Approximate values from a learned model for possibly hypothetical materials (not calculations).

| Crystal | Symmetry | Method | Average electron effective mass [mₑ] |
|---|---|---|---|
| Cs3PbCd2F9 | P-3m1 | ML-DFT (r2SCAN) | 0.59 |